cubic Zn4CaBa [#216]; ML-DFT (r2SCAN); predicted energy band gap 0.00 eV
trigonal Ni9As3C2 [#164]; ML-DFT (r2SCAN); predicted energy band gap 0.00 eV